Learned estimates of DFT results for real and hypothetical materials (not first-principles results)

When TiNi4Mo2O9 [R3m] is calculated with ML-DFT (r2SCAN), the energy of the lowest non-ferromagnetic order relative to the ferromagnetic state is -113 meV per magnetic atom.

When Ta6Ti4AlFe3Rh4 [Pm] is calculated with ML-DFT (r2SCAN), the energy of the lowest non-ferromagnetic order relative to the ferromagnetic state is -7 meV per magnetic atom.

When the vanadium uranium oxide VUO4 [I41md] is calculated with ML-r2SCAN+U, the energy of the lowest non-ferromagnetic order relative to the ferromagnetic state is 9 meV per magnetic atom.

When the iron phosphide FeP2 [Pnnm] is calculated with ML-r2SCAN+rVV10, the energy of the lowest non-ferromagnetic order relative to the ferromagnetic state is -14 meV per magnetic atom.

When the iron vanadium oxide Fe7V2O6 [Pmm2] is calculated with ML-r2SCAN+U, the energy of the lowest non-ferromagnetic order relative to the ferromagnetic state is -65 meV per magnetic atom.

When Ni3PdGa3Al [R3] is calculated with ML-DFT (r2SCAN), the energy of the lowest non-ferromagnetic order relative to the ferromagnetic state is 3 meV per magnetic atom.

When Cu4O(NO4)2 [P21/c] is calculated with ML-DFT (r2SCAN), the energy of the lowest non-ferromagnetic order relative to the ferromagnetic state is -23 meV per magnetic atom.

We ran ML-DFT (r2SCAN) on the manganese vanadium oxide Mn3V7O20 [Cmmm] and found that its energy of the lowest non-ferromagnetic order relative to the ferromagnetic state is 0 meV per magnetic atom.